Cs2Mo5O16 (C2/c), Cs_Mo, in the growth that favours it most by ML-r2SCAN with HSE06 band edges (remark: further charges may be stable) -> formation energy (EF = Eg/2) 5.3 eV
RbMgAlP2 (P2_1/c), Hg_Al, in the growth that favours it most by ML-r2SCAN with HSE06 band edges (remark: further charges may be stable) -> formation energy (EF = Eg/2) 0.6 eV
Sr2PO3N (Pnma), C_N, in the growth that favours it most by ML-r2SCAN with HSE06 band edges (remark: further charges may be stable) -> formation energy (EF = Eg/2) 2.6 eV
Li4Y2Fe6O15 (P1), interstitial Y, in the growth that favours it most by ML-r2SCAN with HSE06 band edges (remark: further charges may be stable) -> formation energy (EF = Eg/2) 4.1 eV
Si2ON2 (Cmc21), C on N's site by an ML model of the study of a defect (r2SCAN, against HSE06's band edges) (remark: further charges may be stable) -> defect formation energy at mid-gap under the most favorable growth conditions 1.5 eV
valentinite (diantimony trioxide), Fe_Sb, in the growth that favours it most by ML-r2SCAN with HSE06 band edges (remark: further charges may be stable) -> formation energy (EF = Eg/2) 1.3 eV
Li2Ca2MgSn2Te6 (R-3m), C_i by an ML model of the study of a defect (r2SCAN, against HSE06's band edges) (remark: further charges may be stable) -> defect formation energy at mid-gap under the most favorable growth conditions 4.0 eV
TeSeO (P21/m), Te on Se's site, in the growth that favours it most by ML-r2SCAN with HSE06 band edges (remark: further charges may be stable) -> formation energy (EF = Eg/2) 0.2 eV
silicon (Fd-3m), Mg_Si, in the growth that favours it most by ML-r2SCAN with HSE06 band edges (remark: further charges may be stable) -> formation energy (EF = Eg/2) 2.9 eV
Ca2OSe (Cmcm), Al_Se, in the growth that favours it most by ML-r2SCAN with HSE06 band edges (remark: further charges may be stable) -> formation energy (EF = Eg/2) 2.5 eV
Pb2Zr3O8 (C2/m), O vacancy, in the growth that favours it most by ML-r2SCAN+rVV10 with HSE06 band edges (remark: further charges may be stable) -> formation energy (EF = Eg/2) 1.4 eV
Sr2ZnTeO6 (P2/m), Zn vacancy, in the growth that favours it most by ML-r2SCAN with HSE06 band edges (remark: further charges may be stable) -> formation energy (EF = Eg/2) 2.2 eV
Ti2SiO6 (P-1), Ti vacancy, in the growth that favours it most by ML-r2SCAN with HSE06 band edges (remark: further charges may be stable) -> formation energy (EF = Eg/2) 5.3 eV
Sr3GeO (Pnma), Ge vacancy, in the growth that favours it most by ML-r2SCAN+rVV10 with HSE06 band edges (remark: further charges may be stable) -> formation energy (EF = Eg/2) 1.0 eV
CaSr2O3 (Immm), V_Sr, in the growth that favours it most by ML-r2SCAN with HSE06 band edges (remark: further charges may be stable) -> formation energy (EF = Eg/2) 0.3 eV
copper magnesium tin sulfide (I-4), Rh_Sn, in the growth that favours it most by ML-r2SCAN with HSE06 band edges (remark: further charges may be stable) -> formation energy (EF = Eg/2) 1.8 eV